# Approximate values from a learned model for known or invented materials (not calculations)

CaMgRh₄O₈ (calcium magnesium rhodium oxide) (space group Cm)
functional: ML-evGW0
predicted band gap E_g: 2.4 eV

Ta₅NbC₆ (tantalum niobium carbide) (space group C2/m)
functional: ML-DFT (PBEsol)
predicted band gap E_g: 0.0 eV

Y-Ho-Cu-Ni compound Y₁₈Ho₁₂Cu₅Ni₁₀ (space group P312)
functional: ML-DFT (r2SCAN)
electrical resistivity at 300 K: 188 μΩ cm

CaCoOS (space group P6₃mc), (112̄0) slab, from the bulk band edges
functional: ML-DFT (r2SCAN)
valence band maximum below the vacuum level: 4.8 eV

β-In0.25Ga1.75O3/β-Al0.75Ga1.25O3 on β-Al1.5In0.25Ga0.25O3(010)
functional: an ML model of a dielectric-dependent hybrid + spin-orbit coupling
remark: this method failed a lab check
VBO (first layer − the second layer): 0.0 eV

solid solution of hafnium in aluminum at a temperature of 450 K
functional: ML-DFT (r2SCAN)
intergranular segregation free energy: -0.3 eV

Ni₃Zr gate on amorphous SiO₂
functional: ML-DFT (r2SCAN)
remark: a learned potential made the glass; this method failed a lab check
effective work function: 4.0 eV

amorphous Ta₀.₅₁B₀.₂₇Pb₀.₂₂O₁.₉
functional: ML-r2SCAN+rVV10
remark: a learned potential made the glass
formation energy E_f: -2.7 eV per atom

monolayer h-BN on Cd(10-10)
functional: ML-r2SCAN+rVV10 with HSE06 band edges
remark: this method failed a lab check
E_c − E_F at the interface: 2.7 eV

Pr₃Y₃Ni₄O₁₂ (praseodymium yttrium nickel oxide) (space group I4/mmm)
functional: ML-r2SCAN+U
compression modulus: 156 GPa

Ti2FeCo (space group P4/mmm), (104) surface
functional: ML-RPBE
adsorption energy of atomic sulfur at the GGA-RPBE level: -3.0 eV

Gd₁₆MnSn₁₅O₅₆ (gadolinium manganese tin oxide) (space group P1̄)
functional: ML-hybrid DFT (HSE06)
predicted band gap E_g: 3.9 eV

Ga₂SbAs (space group Pmc2₁)
functional: ML-DFT (r2SCAN)
optical dielectric constant calculated with r2SCAN: 14

Si₀.₂₁₈₇₅Ge₀.₇₈₁₂₅/Si₀.₄₃₇₅Ge₀.₅₆₂₅ heterojunction (substrate: Ge(110))
functional: ML-HSE06 + spin-orbit coupling
remark: this method failed a lab check
CBO (second layer − the first layer): -0.1 eV

In0.3125Ga0.6875P0.5625Sb0.4375/Al0.0625Ga0.9375As0.25Sb0.75 on In0.25Ga0.75As(110)
functional: ML-HSE06 + spin-orbit coupling
remark: this method failed a lab check
VBO (first layer − the second layer): -0.4 eV

bilayer NiTe2I2
functional: ML-r2SCAN+rVV10
remark: this method failed a lab check
work of adhesion: 0.28 J m⁻²

Ag₂CO₃ (space group P2₁2₁2₁), Ag and C on each other's sites, charge: 0
functional: ML-DFT (r2SCAN)
defect formation energy E_form of a closely spaced antisite pair: 4.3 eV

bcc Ta, dilute Zr solute
functional: ML-DFT (r2SCAN)
E_sol relative to the pure solute element: 0.7 eV

CaCd(HfO₃)₂ (space group R3̄), (0001) slab, from the bulk band edges
functional: ML-hybrid DFT (HSE06)
valence band maximum below the vacuum level: 6.7 eV

Pb(001) on Ta3N5(011) (pseudobrookite structure)
functional: ML-r2SCAN+rVV10 with HSE06 band edges
E_c − E_F at the interface: 0.0 eV

Ag₂CoF₄ (silver cobalt fluoride) (space group Pbca)
functional: ML-r2SCAN+U
electron effective mass m*: 0.5 m_e

Co₂TaTe₃ (cobalt tantalum telluride) (space group I4̄)
functional: ML-DFT (r2SCAN)
compression modulus: 31 GPa

monolayer HfSe2 on TaC(100)
functional: ML-r2SCAN+rVV10 with HSE06 band edges
remark: this method failed a lab check
E_c − E_F at the interface: 0.2 eV

amorphous Mo₀.₆₅Si₀.₀₉B₀.₀₄N₀.₂₂
functional: ML-DFT (r2SCAN)
remark: a learned potential made the glass
gravimetric density: 8.6 g/cm3